ML-r²SCAN gives glassy TiO$_2$-SiO$_2$-Ta$_2$O$_5$ (molar ratio 55.8:38.9:5.3) (remark: a learned potential made the glass) a formation energy of -2.9 eV atom⁻¹. ML-r²SCAN gives amorphous Se66Al20La14 oxynitride with 39% N (remark: a learned potential made the glass) a formation energy of -1.6 eV atom⁻¹. ML-r²SCAN gives amorphous Al67La18Si10Mg5 oxide (remark: a learned potential made the glass) a formation energy of -3.2 eV atom⁻¹. ML-r2SCAN+D3 predicts that glassy As$_{36}$S$_{31}$Ge$_{15}$Si$_{11}$Se$_7$ (remark: a learned potential made the glass) has a formation energy of -0.2 eV atom⁻¹. ML-r²SCAN predicts that glassy Si$_{0.67}$La$_{0.18}$Y$_{0.15}$O$_{1.12}$N$_{0.48}$ (remark: a learned potential made the glass) has a formation energy of -2.6 eV atom⁻¹. ML-r2SCAN+D3 gives glassy S$_{74}$Ge$_{14}$Sb$_{12}$ (remark: a learned potential made the glass) a formation energy of -0.1 eV atom⁻¹. ML-r2SCAN+D3 predicts that glassy S$_{67}$Ge$_{33}$ (remark: a learned potential made the glass) has a formation energy of -0.3 eV atom⁻¹. ML-r2SCAN+D3 predicts that glassy As$_{39}$Te$_{37}$Si$_{17}$Se$_7$ (remark: a learned potential made the glass) has a formation energy of 0.0 eV atom⁻¹.